Calculated results with some random noise added

approximate r2SCAN run on ZnS (space group F-43m), vacancy-mediated Cu diffusion, zinc-blende, on Zn's site, paired with a vacancy of Zn, charge -2, unpaired electrons: 1 finished: activation energy for migration (in all three dimensions) = 1.4 eV
approximate HSE06 run on ZnO (space group P63mc), interstitial Br diffusion, wurtzite, charge -1 finished: kinetic barrier to long-range diffusion (in all three dimensions) = 0.98 eV
approximate HSE06 run on LiTaO3 (space group R3c), Mo_i in the +2 charge state, rhombohedral, unpaired electrons: 2 finished: migration energy (in all three dimensions) = 2.67 eV
approximate r2SCAN run on ZnTe (space group F-43m), B migration by the interstitial mechanism, zinc-blende, charge -1 finished: activation energy for migration (in all three dimensions) = 0.54 eV